Properties predicted by machine learning for materials that may not exist (not simulated directly)

With ML-DFT-r2SCAN, we obtain for Si3Ir2Au2 in I4/mmm, #139 a formation energy of -0.35 eV per atom. With ML-r2SCAN+rVV10 with HSE06 band edges, we obtain for a Zn3Mo2O9 (001) (P21/m)/InGaP2 (001) (P-4m2) [zincblende (100)] heterostructure a VBM of Zn3Mo2O9 relative to InGaP2 of -2.56 eV.